# Surrogate-model predictions (not first-principles results)

We ran ML-r2SCAN+rVV10 on Si₁₅H₁₄FN₂O₃V (space group Pc) and found that its mass density is 1.74 g/cm3.
We ran ML-r²SCAN on SrSnN₂ (space group P4/nmm) and found that its mass density is 6.09 g/cm3.
We ran ML-r2SCAN+rVV10 on Ga₆Sn₂₀Ge₄₀Ir₃ (space group Immm) and found that its mass density is 6.26 g/cm3.
We ran ML-r²SCAN on Pd₆InGe (space group P4/mmm) and found that its mass density is 11.2 g/cm3.
We ran ML-r2SCAN+rVV10 on TiNb₂O₇ (space group P2₁) and found that its mass density is 4.81 g/cm3.
We ran ML-r²SCAN on Sc₂AlN₃ (space group P6₃/mmc) and found that its mass density is 3.97 g/cm3.
When Be3As2O8 (space group C2) is calculated with ML-HSEsol, the mass density is 3.79 g/cm3.
We ran ML-r2SCAN+rVV10 on PdPtSe4 (space group C2/m) and found that its mass density is 8.34 g/cm3.
We ran ML-r²SCAN on La2SrSi2 (space group C2/m) and found that its mass density is 4.64 g/cm3.
When Zr₃WN₆ (space group P1) is calculated with ML-r²SCAN, the mass density is 6.96 g/cm3.
When BaY₂Sn₂S (space group Pmmn) is calculated with ML-r2SCAN+rVV10, the mass density is 5.52 g/cm3.
When NaGa₃Bi (space group P2₁/m) is calculated with ML-r2SCAN+rVV10, the mass density is 6.25 g/cm3.